Calculated results with some random noise added

theta-Al2O3, complex of Al-site Hf and an Al vacancy defect (HfAl–VAl) / approximate hybrid DFT (HSE06) / E(2-/-) - E_VBM: 2.01 eV
m-HfO2, complex of Hf-site La and Li in an interstitial position (La_Hf–Li_i) / approximate hybrid DFT (HSE06) / E(+/2+) - E_VBM: -0.03 eV
ordered Hf0.5Zr0.5O2 (space group Pc), complex of Zr-site Al and Hf-site W (AlZr–WHf), chemically ordered alloy / approximate hybrid DFT (HSE06) / E(+/2+) - E_VBM: 1.11 eV